A fitted model's guesses for materials that may not exist (not calculations):

Compound  Theory  Remark  Electron Schottky barrier [eV]
Pt5Ga3 in contact with CdSe(0001)  ML-r²SCAN with HSE06 band edges  this method failed a lab check  0.07
MgAu in contact with O-terminated diamond(110)  ML-r²SCAN with HSE06 band edges  this method failed a lab check  3.50
V3Pt in contact with GaN(0001)  ML-r²SCAN with HSE06 band edges  this method failed a lab check  0.48
YCu5 in contact with AlN(000-1)  ML-r²SCAN with HSE06 band edges  this method failed a lab check  2.39
Nb2Se in contact with ZnO(0001)  ML-r²SCAN with HSE06 band edges  this method failed a lab check  -0.65
YSe in contact with Si(110)  ML-r²SCAN with HSE06 band edges  this method failed a lab check  0.71
NiSb2 in contact with AlGaN2(0001)  ML-r²SCAN with HSE06 band edges  this method failed a lab check  1.60
ReB2 in contact with InAlAs2(110)  ML-r²SCAN with HSE06 band edges  this method failed a lab check  0.28
Ta3Au on β-Ga2O3(001)  ML-r²SCAN with HSE06 band edges  this method failed a lab check  -0.03
Ca5Sb3 in contact with AlGaN2(10-10)  ML-r²SCAN with HSE06 band edges  this method failed a lab check  1.65
Ni2P in contact with In2AsP(001)  ML-r²SCAN with HSE06 band edges  this method failed a lab check  0.03
ScRh3 in contact with β-Ga2O3(001)  ML-r²SCAN with HSE06 band edges  this method failed a lab check  0.07
NiGa in contact with Si(111), with segregated Zn  ML-r²SCAN with HSE06 band edges  this method failed a lab check  0.59
PtGe in contact with ZnO(10-10)  ML-r²SCAN with HSE06 band edges  this method failed a lab check  0.07
Ag3Sb in contact with AlSb(001)  ML-r²SCAN with HSE06 band edges  this method failed a lab check  1.11
Ni in contact with c-BN(001)  ML-r²SCAN with HSE06 band edges  this method failed a lab check  3.57